Estimated by a model fitted to DFT

Within ML-HSE06, La on Hf's site next to Lu on Hf's site in HfO2 (Pca21) is found to have a complex binding energy (positive = bound) for (La$_\text{Hf}$–Lu$_\text{Hf}$)[1+] from La$_\text{Hf}$[1+] + Lu$_\text{Hf}$[0] of 0.79 eV.

Within ML-predicted HSE06, Ba on Zr's site next to interstitial H in monoclinic ZrO2 (P21/c) is found to have a complex binding energy (positive = bound) for Fermi level at the host's own trapped hole's level of 0.09 eV.

Within ML-HSE06, substitutional tellurium complexed with vanadium at an interstitial site in c-Si is found to have a complex binding energy (positive = bound) for (Te$_\text{Si}$–vanadium$_\text{i}$)[2+] from Te$_\text{Si}$[1+] + vanadium$_\text{i}$[1+] of 0.34 eV.

A titanium dopant on an aluminum site complexed with manganese at an interstitial site (Ti$_\text{Al}$–Mn$_\text{i}$) in alpha-Al$_{2}$O$_{3}$ (R$\bar{3}$c) was studied in ML-HSE06, where its complex binding energy (positive = bound) for neutral defects equals 1.05 eV.